Calculated results with some random noise added

At the approximate HSE06 hybrid DFT level, the magnesium-fluorine pair (Mg_Al–F_O) in alpha-Al2O3 shows an association energy (neutral defects, positive means attraction) of 8.14 eV.

At the approximate r2SCAN meta-GGA level, interstitial oxygen (O_i) diffusion in gallium phosphide (GaP) (charge state 0) shows an Em (3D) of 2.42 eV.

According to approximate HSE06 hybrid DFT, the titanium-aluminum pair (Ti_Hf–Al_Si) in hafnon (HfSiO4) has an association energy (EF = Ev + Eg/2, positive means attraction) of 0.42 eV.

According to approximate r2SCAN meta-GGA, interstitial titanium (Ti_i) diffusion in zinc-blende ZnS [F-43m, #216] (charge state +2, unpaired electrons: 2) has an Em (3D) of 1.57 eV.